Source of all values: a machine-learned model estimating the named method's output, not calculations or measurements. Some random noise has been added.

For the relaxed work of separation (impurity left on the energetically preferred surface) for the Sn (100)-on-β-silicon nitride-structured Si3N4 (0001) interface carrying carbon at an areal density of 8.7 nm^-2 (remark: not checked against measurements), the estimated r2SCAN value is 0.1 J m-2.
With the estimated r2SCAN functional, the interface segregation energy for one sulfur atom in an interstitial position at the interface of Gd on SiGe (110) (remark: an idealized interface) works out to about -5.9 eV.
According to estimated HSE06, the binding energy (positive if they attract) (between neutral defects) for Br on Ge's site next to C on Ge's site in zinc-blende SiGe (F-43m, an ordered alloy) equals 0.46 eV.
In the estimated r2SCAN+rVV10 description of Ag (111) bonded to Si-terminated V3Si (111) with 1.1e15 atoms/cm² of carbon in between (remark: this method has passed no lab check, and failed one on pairs that react), the work of separation (relaxed separated slabs minus the joined interface, per unit area, with the impurity on its preferred side) is 1.3 J m-2.
For an interstitial chromium atom at the boundary between Si (001) and a film of Ga0.9Al0.1O1.5 (remark: an idealized interface; a learned potential made the glass), estimated r2SCAN gives the interfacial dopant segregation energy as -0.3 eV.
